None of the values below was calculated or measured; each is a machine-learned estimate of what the named method would yield. Some random noise has been added.

The ML-predicted r2SCAN data give the segregation energy per dopant atom for one W atom in an interstitial position at the Si(111) face beneath a layer of CoSi (remark: an idealized interface) as -2.3 eV.
The predicted defect-pair binding energy (all species neutral, positive for attraction) for Si (Fd-3m) with a single Ag atom replacing Si sitting right next to a monovacancy, using ML-predicted HSE06, is about 2.2 eV.
Entry for Ag(111) on Ta-ended aluminium diboride-type TaB2(0001) with 5.2e14 Ti atoms per square centimetre where the two meet (remark: not checked against measurements): ML-predicted r2SCAN work of separation = 2.9 J/m2.
ML-predicted HSE06 predicts the association energy (energy released on pairing, with all species neutral) for S occupying one O site in the first coordination shell of Be substituting for Cu in cuprite Cu2O to be -0.4 eV.
We report the ML-predicted r2SCAN+rVV10 relaxed work of separation for an overlayer of Ni(001) on Mg-ended KMgF3(001) (cubic perovskite structure) with C at 2/3 monolayer coverage at the buried interface (remark: this method failed a lab check: a work of adhesion's change between two substrates) as about 0.6 J/m2.
If ML-predicted HSE06 is used for the F interstitial added to the vacancy-dopant cluster N4V in Si, the resulting capture energy (drop in energy on adding one neutral interstitial to the neutral cluster) is 1.4 eV.
Evaluating the pairing energy (isolated neutral defects minus neutral pair, positive if bound) for a defect pair in MgO (Fm-3m) with the Hf_i defect next to the C-on-O substitution with ML-predicted HSE06 gives about 8.0 eV.
If you need the pair stabilization energy (energy saved by combining two neutral defects into a neutral complex) for a pair of adjacent defects in La2O3 comprising Pt at an interstitial site and Zr occupying one La site, ML-predicted HSE06 gives 1.8 eV.
For the W_i defect at the buried interface of Pb-covered Si(111) (remark: an idealized interface), ML-predicted r2SCAN gives the segregation energy (best interface site versus semiconductor bulk, negative values favour pile-up) as -0.9 eV.
As for the Sr_Si substitutional defect adjacent to one Na atom in place of a host Si atom in SiGe, the pair stabilization energy (energy saved by combining two neutral defects into a neutral complex) with ML-predicted HSE06 comes out at about 1.7 eV.
Property: segregation energy per atom (most stable interface position minus a position inside the semiconductor); system: substitutional Be at the plane of contact between Eu and Si(001) (remark: an idealized interface); ML-predicted r2SCAN value: -2.79 eV.
Q: What is the ML-predicted HSE06 trap binding energy (last interstitial only, all species neutral, positive if trapped) for the vanadium interstitial trapped by a vacancy whose nearest neighbours include two Ga in Si? A: about 2.85 eV.
